Approximate values from a learned model for possibly hypothetical materials (not simulated directly)

Compound & Space group & System & Functional & Remark & Result \\
\hline
C$_5$H$_5$BrPdN$_3$O$_2$ & No. 14 & - & ML-r2SCAN+rVV10 & - & bulk over shear modulus 2.35 \\
AcH$_2$(111) [Fm$\bar{3}$m] on top of LaBr$_3$(10$\bar{1}$0) [P6$_3$/m] & - & - & ML-r2SCAN+rVV10 & - & shortest distance across 2.89 Å \\
Ba$_3$MgTe$_3$O$_{11}$ & No. 14 & T = 300 K & ML-r2SCAN+U & - & lattice thermal diffusivity 0.74 mm²/s \\
Mg$_2$Al$_2$CdSb$_3$ & No. 15 & - & ML-r2SCAN+rVV10 & - & mean phonon frequency 154 cm-1 \\
BaPd$_3$Ge$_2$ & No. 191 & - & ML-r²SCAN & - & cohesive energy 4.30 eV/atom \\
Cs$_3$LiTh$_2$S$_6$ & No. 12 & - & ML-r2SCAN+rVV10 shifted to the HSE06 gap & - & Abbe number 16.4 \\
CuIn$_2$Ga & No. 44 & - & ML-r²SCAN & - & volume 20.5 Å³/atom \\
Sr$_5$Ta$_4$Ge$_2$Rh$_2$O$_{20}$ & No. 99 & - & ML-r²SCAN & - & vibrational free energy (1000 K) -252 meV/atom \\
K8U7TaFe7Se24 & Cmcm & - & ML-r2SCAN+rVV10 & - & states at the Fermi level 0.258 per eV per atom \\
YZr$_2$Sc$_9$Al$_2$Sn$_4$Ge$_6$ & No. 59 & - & ML-r²SCAN & - & elastic constant (C11) 170 GPa \\
NdRhSb & F-43m & - & ML-r2SCAN+rVV10 & - & cohesive energy 5.31 eV/atom \\
Sr$_2$Pd$_3$AgZn$_4$ & No. 115 & - & ML-r²SCAN & - & absorption of a small sphere in water (400 to 700 nm) 29.1 μm²/μm³ \\
Sr3LaAl3TaO12 & Cmmm & - & ML-r²SCAN & - & cohesive energy 6.42 eV/atom \\
La2ZnLuO5 & Cmc21, No. 36 & - & ML-r²SCAN & - & vibrational free energy (100 K) 45.9 meV/atom \\
C$_2$H$_6$N$_4$NaO$_4$As & No. 15 & - & ML-r2SCAN+rVV10 & - & bulk over shear modulus 2.42 \\
ordered ScSe$_{0.2}$S$_{0.8}$ & No. 71 & - & ML-r²SCAN & - & highest plasma frequency 6.36 eV \\
HoNiGa$_4$ & No. 63 & - & ML-r²SCAN & - & resistivity times mean free path 16.5 ×10⁻¹⁶ Ω m² \\
Tl4Nb2Se11 & P-1 & - & ML-r2SCAN+rVV10 & - & elastic constant (C12) 16 GPa \\
Zn2NiPdGa4 & Amm2 & - & ML-r²SCAN & - & universal anisotropy index 1.55 \\
La6Mg5Pt & Cmmm & - & ML-r²SCAN & - & rms Fermi velocity 2.99 ×10⁵ m/s \\
Sm2Nb2O7 & R3m & - & ML-r²SCAN & - & bulk over shear modulus 2.34 \\
Sb(0001) on Ta2O5(110) (B-type pentoxide structure) & - & - & ML-r2SCAN+rVV10 & this method failed a lab check & work of adhesion (at most twice the metal's surface energy) 0.396 J/m² \\
CePaTa$_3$C$_2$SN$_3$ & No. 129 & - & ML-r²SCAN & - & spin polarisation at Fermi level 25 % \\
BaCo$_4$Sb$_3$Te$_4$ & No. 62 & - & ML-r²SCAN & - & elastic constant (C13) 36 GPa \\